Formula  Symmetry  System  Functional  CV per unit volume [MJ/(m³ K)]
CuYS2  P63/mmc  at a temperature of 300 K  ML-DFT-r2SCAN  1.76
HfF4  P42/m  at a temperature of 300 K  ML-DFT-r2SCAN  2.92
Sr(PF6)Cl  R3m  at a temperature of 300 K  ML-DFT-r2SCAN  1.99
MgScGaS4  I-4  at a temperature of 300 K  ML-DFT-r2SCAN  1.53
NaSmSnO4  Pnma  at a temperature of 300 K  ML-DFT-r2SCAN  2.39
CsLaSe2  R-3m  at a temperature of 300 K  ML-r²SCAN+rVV10  1.12
Li2Mn3(HTaO3)4  R-3m  at a temperature of 300 K  ML-r²SCAN+U  2.62
Mn2CS2O4  P63mc  at 300 K  ML-r²SCAN+U+rVV10  2.10
Mn3In8CoCuAg3Te16  C2  at a temperature of 300 K  ML-r²SCAN+rVV10  1.24
KZnH2F  Pnma  at a temperature of 300 K  ML-DFT-r2SCAN  1.90
Be3ZnTe2S2  Pna21  at a temperature of 300 K  ML-DFT-r2SCAN  1.76
Sr3Mn2O6  I4/mmm  at a temperature of 300 K  ML-r²SCAN+U  2.56
BaSrGe  P3221  at 300 K  ML-DFT-r2SCAN  1.09
Cs2Na5HgSbP2  I4122  at a temperature of 300 K  ML-r²SCAN+rVV10  1.32
MgTeO4  P21  at a temperature of 300 K  ML-DFT-r2SCAN  2.67
ZnAl2Te2S2  P1  at a temperature of 300 K  ML-r²SCAN+rVV10  1.46
K2Zn3(HPO3)4  R-3m  at a temperature of 300 K  ML-r²SCAN+U  2.00
Ca4OH6  P42/nmc  at a temperature of 300 K  ML-DFT-r2SCAN  1.83
As6TeO12  R-3  at 300 K  ML-DFT-r2SCAN  2.05
Na2BeO2  P21/c  at 300 K  ML-DFT-r2SCAN  2.68
MgMnAs4O12  C2/c  at 300 K  ML-r²SCAN+U  2.31
CsNpO4  P4/mmm  at a temperature of 300 K  ML-DFT-r2SCAN  1.87
Na2O3  Fdd2  at a temperature of 300 K  ML-DFT-r2SCAN  2.73
MgZnTeS2  Pm  at a temperature of 300 K  ML-DFT-r2SCAN  1.59